Estimates, from a fitted model

compound | ML-estimated bandgap [electron volts]
AgInS$_{1.2}$Se$_{0.8}$ is 1.64
Sr$_{2}$YMoO$_{6}$ is 1.13
BaAg$_{2}$Sn$_{0.75}$Ge$_{0.25}$S$_{4}$ is 1.86
MgSnP$_{2}$ is 1.92
Cd$_{3}$AsC$_{9}$O$_{9}$ is 3.62
Rb$_{0.94}$K$_{0.06}$H$_{5}$O$_{3}$ is 6.08
Ba$_{3}$Y$_{2}$WO$_{9}$ is 3.50
LiSb0.97Bi0.03Te2 is 0.16
Mg$_{3}$VS$_{3.2}$O$_{0.8}$ is 2.31
SbSe$_{2}$ is 1.16
LiO$_{3}$RbTi is 4.17
BaHgGeS$_{4}$ is 3.12
rhombohedral YTlTe$_{2}$ (R-3m) is 1.05
BeMnF6 is 3.41
ReSeS$_{2}$O$_{7}$ is 2.57
K$_{3}$NaGe$_{3}$Se$_{8}$ is 2.29
Ba$_{2}$MoO$_{5}$ is 3.48
H$_{2}$S$_{0.8}$Se$_{0.2}$ is 4.11
CuIn$_{0.8}$Ga$_{0.2}$Se$_{2}$ is 1.10
Sm3DyB4O12 (R32) is 6.02
Cs$_{2}$Cu$_{8}$SO$_{10}$ is 1.96
Gd$_{0.2}$Ho$_{0.8}$CoO$_{3}$ is 1.58
Ti$_{2}$SN$_{2}$ is 1.57
In$_{2}$Bi$_{3}$S$_{7}$I is 1.56